Estimates for ideal, clean interfaces

[ML-r2SCAN+rVV10] NbP (001)/MgGeN2 (100) (remark: this method failed a lab check: work of separation): work of separation = 3.03 J/m²
[ML-r2SCAN+rVV10] Ti3Al (0001)/MgMoN2 (0001) (remark: this method failed a lab check: work of separation): work of separation = 2.19 J/m²
[ML-r2SCAN+rVV10] HfB2 (10-11)/MgRh2O4 (110) (remark: this method failed a lab check: work of separation): work of separation = 4.61 J/m²
[ML-r2SCAN+rVV10] ScS (100)/CoPt (001): work of separation = 2.6 J/m²
[ML-r2SCAN+rVV10] Ag (100)/NdSF (001) (remark: this method failed a lab check: work of separation): work of separation = 1 J/m²
[ML-r2SCAN+rVV10] NdB6 (111)/PtTe (0001): work of separation = 0.7 J/m²
[ML-r2SCAN+rVV10] Cmcm TiSi2(010) on I41/amd WB(001): work of separation = 4.16 J/m²
[ML-r2SCAN+rVV10] Pm-3m LaPd3(100) on I4/mcm RbN3(112) (remark: this method failed a lab check: work of separation): work of separation = 0.67 J/m²